Compound & Space group & Case & Theory & Remark & Result \\
\hline
Ni on top of GaSb (110) & - & - & ML-r2SCAN & - & areal energy density of the interface 0.7 J m-2 \\
crystalline Cd on amorphous Al2O3 with 4.5 O/nm² between them & - & - & ML-r2SCAN & a learned potential made the glass; this method failed a lab check & EWF 5.2 eV \\
tetragonal ordered Mg0.5Zn0.5Se & No. 115 & Al_{Mg} defect & ML-HSE06 & further charges may be stable & (+/0) thermodynamic transition level above the valence band edge 2.9 eV \\
tetragonal TmTeF & No. 129 & - & ML-r2SCAN & - & average electron effective mass 0.4 mₑ \\